{"compound": "CsVSeI3", "space_group": "Pbam", "method": "ML-r²SCAN+U", "estimated smallest direct gap [eV]": 0.88}
{"compound": "SrNi(TeO4)2", "space_group": "R-3", "method": "ML-HSE06 hybrid DFT", "estimated smallest direct gap [eV]": 3.66}
{"compound": "Li5In3Sb3Cl22", "space_group": "Pm", "method": "ML-HSE06 hybrid DFT", "estimated smallest direct gap [eV]": 1.75}
{"compound": "LaBiOS2", "space_group": "C2/m", "method": "ML-r2SCAN meta-GGA", "estimated smallest direct gap [eV]": 1.72}